Estimated by a model fitted to DFT

Pu2C3-type Y2C3(100) covered by hexagonal WC(10-10) by ML-r2SCAN+rVV10 => work of separation per unit area 3.04 J/m^2
cubic LuPd(100) covered by tetragonal TiAl3(101) by ML-r2SCAN+rVV10 => work of separation per unit area 3.39 J/m^2
orthorhombic CaNb2O4(100) covered by tetragonal FePt(001) by ML-r2SCAN+rVV10 (remark: this method failed a lab check: work of separation) => work of separation per unit area 1.59 J/m^2
Imma Zn2SnO4(001) [spinel (100)] on Fm-3m TbN(100) by ML-r2SCAN+rVV10 => work of separation per unit area 1.81 J/m^2